Values estimated by a neural network for known or invented materials (not first-principles results)

Calculations on Ta3IrS8 (2L) with ML-r2SCAN+rVV10 (remark: this method failed a lab check) yield a reversible work of separation per unit interface area of 0.343 J m⁻². With ML-r2SCAN+rVV10, we obtain for NbTe2 (2L) (remark: this method failed a lab check) a reversible work of separation per unit interface area of 0.452 J m⁻². With ML-r2SCAN+rVV10, we obtain for TiSiTe (2L) (remark: this method failed a lab check) a reversible work of separation per unit interface area of 0.459 J m⁻². With ML-r2SCAN+rVV10, we obtain for MnSb2S4 (2L) (remark: this method failed a lab check) a reversible work of separation per unit interface area of 0.329 J m⁻². Calculations on Pb5S2I6 (2L) with ML-r2SCAN+rVV10 (remark: this method failed a lab check) yield a reversible work of separation per unit interface area of 0.220 J m⁻². With ML-r2SCAN+rVV10, we obtain for CuTiSe3 (2L) (remark: this method failed a lab check) a reversible work of separation per unit interface area of 0.361 J m⁻². With ML-r2SCAN+rVV10, we obtain for TaFe2Te2 (2L) (remark: this method failed a lab check) a reversible work of separation per unit interface area of 0.370 J m⁻². With ML-r2SCAN+rVV10, we obtain for FrSe (2L) (remark: this method failed a lab check) a reversible work of separation per unit interface area of 0.266 J m⁻². With ML-r2SCAN+rVV10, we obtain for bilayer NbOsTe4 (remark: this method failed a lab check) a reversible work of separation per unit interface area of 0.374 J m⁻². With ML-r2SCAN+rVV10, we obtain for Zr5P2Te4 (2L) (remark: this method failed a lab check) a reversible work of separation per unit interface area of 0.381 J m⁻². Calculations on bilayer Pb2Bi2S5 with ML-r2SCAN+rVV10 (remark: this method failed a lab check) yield a reversible work of separation per unit interface area of 0.286 J m⁻². Calculations on NbNiTe3 (2L) with ML-r2SCAN+rVV10 (remark: this method failed a lab check) yield a reversible work of separation per unit interface area of 0.359 J m⁻². Calculations on bilayer AcAgAs2Se6 with ML-r2SCAN+rVV10 (remark: this method failed a lab check) yield a reversible work of separation per unit interface area of 0.296 J m⁻². With ML-r2SCAN+rVV10, we obtain for CuI(SH) (2L) (remark: this method failed a lab check) a reversible work of separation per unit interface area of 0.276 J m⁻². Calculations on CrS2 (2L) with ML-r2SCAN+rVV10 (remark: this method failed a lab check) yield a reversible work of separation per unit interface area of 0.387 J m⁻². Calculations on bilayer LuSBr with ML-r2SCAN+rVV10 (remark: this method failed a lab check) yield a reversible work of separation per unit interface area of 0.220 J m⁻².